ML-r²SCAN gives amorphous Al₀.₉La₀.₁O₀.₂₅N₀.₈₃ (remark: a learned potential made the glass) a static dielectric constant of 12.1. ML-r²SCAN predicts that BeBiPt4Au4 [I4/mmm] has an estimated band gap of 0.00 eV. ML-r²SCAN gives orthorhombic PdCr₂B₆ [Immm] a formation energy of -0.19 eV/atom. ML-r²SCAN+rVV10 with HSE06 band edges predicts that ZrNi₃ (10-11)/NaI (100), lattice match 2 (remark: this method failed a lab check) has an electron barrier of 1.25 eV.